Crystal, Space group, System, Functional, Remark, Transition level above valence band (+1/0) [eV]
PdGeO₄, C2/m, Co on the Pd site (Co_Pd), ML-HSE06, further charges may be stable, 0.04
zinc-blende beryllium telluride, -, Pt on the Be site (Pt_Be), ML-HSE06, further charges may be stable, 0.27
ordered Mg₀.₂Zn₀.₈S, P3m1, Ni on the Zn site (Ni_Zn), ML-r²SCAN with HSE06 band edges, further charges may be stable, 0.39
ordered Mg₀.₅Zn₀.₅Se, Pmn2₁, Se self-interstitial (Seᵢ), ML-r²SCAN+rVV10 with HSE06 band edges, further charges may be stable, 0.39
Li2ZnSnS4, Pmn21, Mn on Sn's site, ML-r²SCAN with HSE06 band edges, further charges may be stable, 0.74
ordered MgBr₀.₅Cl₁.₅, R3̄m, Fe on the Mg site (Fe_Mg), ML-HSE06, further charges may be stable, 1.62
mercury beryllium selenide (Hg₄BeSe₅), I4̄, antisite Hg on the Se sublattice (Hg_Se), ML-r²SCAN+rVV10 with HSE06 band edges, further charges may be stable, 0.59
silicon, Fd3̄m, N substitutional (N_Si), ML-r²SCAN with HSE06 band edges, further charges may be stable, 0.42